ML estimates for possibly hypothetical materials:

compound, symmetry, method, bulk modulus [GPa]
Hf3Ru3GeAs2, "P-62m, no. 189", ML-r²SCAN, 208